## Ra2GaTaO6 [I4/m, #87], tantalum on the gallium site (Ta_Ga)
ML-HSE06 results
remark: further charges may be stable
(0/+) donor level above the valence band: 4.6 eV

## AlSi5B23 [P1], interstitial B
ML-HSE06 results
remark: further charges may be stable
(0/+) donor level above the valence band: 1.4 eV

## CaMgSi [Pnma], Sr on Ca's site
ML-r²SCAN with HSE06 band edges results
remark: further charges may be stable
(0/+) donor level above the valence band: 0.0 eV

## BaAgAsO4 [R3, #146], iodine at the oxygen position (I_O)
ML-HSE06 results
remark: further charges may be stable
(0/+) donor level above the valence band: 2.2 eV

## Li2SnTeO6 [P-31c, #163], tin vacancy (V_Sn)
ML-r²SCAN with HSE06 band edges results
remark: further charges may be stable
(0/+) donor level above the valence band: 1.8 eV

## RbK2BiSe3 [P2_13, #198], selenium self-interstitial (Se_i)
ML-r²SCAN+rVV10 with HSE06 band edges results
remark: further charges may be stable
(0/+) donor level above the valence band: 0.5 eV

## rubidium tungstate [C2/m, #12], ruthenium at the tungsten position (Ru_W)
ML-HSE06 results
remark: further charges may be stable
(0/+) donor level above the valence band: 1.6 eV

## Ba2SiO4 [Ama2], K on Ba's site
ML-DD-RSH-CAM results
remark: further charges may be stable
(0/+) donor level above the valence band: 1.3 eV

## beta-thorium tetrachloride, tantalum at the thorium position (Ta_Th)
ML-r²SCAN+rVV10 with HSE06 band edges results
remark: further charges may be stable
(0/+) donor level above the valence band: 2.6 eV

## CaYAlGeO6 [Ibca, #73], oxygen vacancy (V_O)
ML-DD-RSH-CAM results
remark: further charges may be stable
(0/+) donor level above the valence band: 4.7 eV

## BeSiSb2 [Pmma, #51], beryllium vacancy (V_Be)
ML-HSE06 results
remark: further charges may be stable
(0/+) donor level above the valence band: 0.0 eV

## Mg4Cd2Hg2TeSe7 [Pc], Gd on Cd's site
ML-r²SCAN with HSE06 band edges results
remark: further charges may be stable; 4f levels left out
(0/+) donor level above the valence band: 1.9 eV

## Zr2N2Se [P6_3/mmc, #194], carbon at the nitrogen position (C_N)
ML-HSE06 results
remark: further charges may be stable
(0/+) donor level above the valence band: 0.1 eV

## Ca3SnO [Pm-3m, #221], tellurium at the oxygen position (Te_O)
ML-r²SCAN with HSE06 band edges results
remark: further charges may be stable
(0/+) donor level above the valence band: 0.0 eV

## GaSi3N5 [P2_12_12_1, #19], nitrogen on the silicon site (N_Si)
ML-HSE06 results
remark: further charges may be stable
(0/+) donor level above the valence band: 1.9 eV

## SrScRhS4 [P21/c], La on Sc's site
ML-DD-RSH-CAM results
remark: further charges may be stable
(0/+) donor level above the valence band: 0.1 eV